According to ML-r2SCAN, Au1 F10 Li4 O4 Zn2 in P1 has a high-frequency dielectric constant ε∞ (r2SCAN) of 2.8.

According to ML-HSE06 + SOC, the In0.625Ga0.375As0.9375P0.0625/InAlAs (In fraction 0.1875) heterojunction (substrate: Ge(110)) (remark: this method failed a lab check) has a conduction band lineup (In0.1875Al0.8125As measured from In0.625Ga0.375As0.9375P0.0625) of 0.5 eV.

According to ML-r²SCAN+rVV10, Si0.55Al0.45O1.001N0.516 glass (remark: a learned potential made the glass) has a mass density ρm of 2.9 g/cm^3.

According to ML-HSE06, the V_N defect in Hg1 N2 Zr1 in P3m1 (remark: further charges may be stable) has a (0/+) charge transition level above the VBM of 1.7 eV.

At the ML-r²SCAN+rVV10 level, the (001) surface of Ba2Y2GeS3 in Pmma shows a surface energy σ of 0.5 J/m^2.

According to ML-r2SCAN, W17Fe9Si74 glass (at.%) (remark: a learned potential made the glass; the modulus is about 15% above a fully relaxed glass's) has an E-modulus of 142 GPa.

According to ML-r2SCAN, a (001)-oriented surface of Ru5 Sn4 Ti22 W3 in Immm has a surface energy σ of 2.0 J/m^2.

At the ML-HSE06 + SOC level, AlAs0.0625P0.9375/AlAs0.9375P0.0625 on AlAs0.625P0.375(001) (remark: this method failed a lab check) shows a conduction band lineup (AlAs0.9375P0.0625 measured from AlAs0.0625P0.9375) of 0.3 eV.

At the ML-r2SCAN level, a (110)-oriented surface of Al4 Mg1 Zr1 in F-43m shows a surface energy σ of 1.2 J/m^2.

According to ML-r²SCAN+rVV10, KNdS2 (10-14) (R-3m)/RbAu (110) (Pm-3m) (remark: this method failed a lab check) has a work of separation (WoS) of 0.5 J/m^2.

According to ML-r²SCAN+rVV10 with HSE06 band edges, the C_Sb defect in Ba3 N1 Sb1 in P63/mmc (under the most favorable growth conditions for the defect) (remark: further charges may be stable) has a defect formation enthalpy with the Fermi energy at midgap of 3.6 eV.

At the ML-r2SCAN level, Bi-doped Ta at 600 K shows a grain boundary segregation free energy of -0.7 eV.

At the ML-r²SCAN+rVV10 level, Sn/Pd site exchange in Bi4 Pd1 S13 Sn1 in P42/mnm (charge: 0) shows a site-exchange energy for two neighboring atoms of 0.9 eV.

At the ML-r²SCAN+rVV10 level, Ag2 Cs4 P1 Sb1 in Amm2 shows an effective hole mass of 2.1 m_e.

At the ML-r2SCAN level, LaPb3 on BAs(001) shows an energy per unit interface area of 0.0 J/m^2.

At the ML-r2SCAN level, La3Pt2O6 in I4/mmm shows a compression modulus of 142 GPa.

According to ML-r²SCAN+rVV10, C5H6BrClN4 in C2/c has a predicted band-gap energy of 3.4 eV.

At the ML-r²SCAN+U and HSE06 level, Cl2 Cr3 F6 K2 in P21/c shows an electronic dielectric constant of 2.5.

At the ML-r²SCAN+rVV10 with HSE06 band edges level, the AgGaSe2 (101) (I-42d)/Ga2O3 (100) (C2/m) interface shows a valence band lineup (AgGaSe2 measured from Ga2O3) of 2.7 eV.

According to ML-r²SCAN+rVV10, Co2 Se3 Si3 in R-3 has a CBM effective mass of 1.8 m_e.

At the ML-r²SCAN+rVV10 with HSE06 band edges level, the CuInS2 (101) (I-42d)/CuInTe2 (001) (I-42d) interface shows a valence band lineup (CuInS2 measured from CuInTe2) of -0.6 eV.

According to ML-r²SCAN+rVV10 and HSE06, Ca3 Sb4 Sr2 in P21/c has an electronic dielectric constant of 10.

At the ML model of a dielectric-dependent hybrid + SOC level, Sr0.5Pb0.5ZrO3/CaSn0.5Ge0.5O3 on GdScO3(001) (remark: this method failed a lab check) shows a valence band lineup (Sr0.5Pb0.5ZrO3 measured from CaSn0.5Ge0.5O3) of 1.5 eV.

According to ML-r2SCAN, C1 N4 Sc1 Ti4 in I4/mmm has an electrical resistivity at 300 K of 19 uOhm cm.

At the ML-r2SCAN level, C1 Ca3 O5 in P63mc shows a CBM effective mass of 0.8 m_e.

At the ML-r²SCAN+rVV10 with HSE06 band edges level, the HfSe2 (0001) (P-3m1)/ScTaO4 (010) (P2/c) interface shows a valence band lineup (HfSe2 measured from ScTaO4) of 2.1 eV.

According to ML-r²SCAN+rVV10 with HSE06 band edges, Ni on Ag's site in K6Si3Ag6P8 in P21 (remark: further charges may be stable) has a (0/+) charge transition level above the VBM of 0.3 eV.

According to ML-r²SCAN+rVV10, KSnAs (10-10) (P63mc)/RbTbSe2 (10-11) (R-3m) (remark: this method failed a lab check) has a work of separation (WoS) of 0.5 J/m^2.

According to ML-r2SCAN, Ca2 Gd6 Mg9 O20 in Cm has a direction-averaged phonon thermal conductivity of the isotopically pure crystal at room temperature from the Boltzmann transport equation with r2SCAN of 3.2 W/m-K.

At the ML-r²SCAN+rVV10 level, NiAg2F12 in R-3 shows a compression modulus of 29 GPa.

According to ML-r2SCAN, NbVSn in I4mm has a shear modulus μ of 81 GPa.

At the ML-r2SCAN level, Dy/CdSe (0001) shows an energy per unit interface area of -3.0 J/m^2.